A fitted model's guesses (not simulated directly).

NbPt2 on top of GaN(0001) by ML-r2SCAN with HSE06 band edges (remark: this method failed a lab check) => p-type Schottky barrier 2.19 eV
Nb3Au2 on top of AlN(10-10) by ML-r2SCAN with HSE06 band edges (remark: this method failed a lab check) => p-type Schottky barrier 3.06 eV